Crystal & Symmetry & Method & Incompressibility [GPa] \\
\hline
Zr$_{2}$ZnGa$_{2}$ & Fdd2, no. 43 & ML-r²SCAN & 120 \\
NaRbMo$_{3}$O$_{10}$ & Pnma, no. 62 & ML-r2SCAN+U+rVV10 & 42.3 \\
Li$_{2}$PdPt & F$\bar{4}$3m, no. 216 & ML-r2SCAN+rVV10 & 113 \\
Ni$_{3}$H$_{4}$O & Cmcm, no. 63 & ML-r2SCAN+rVV10 & 106 \\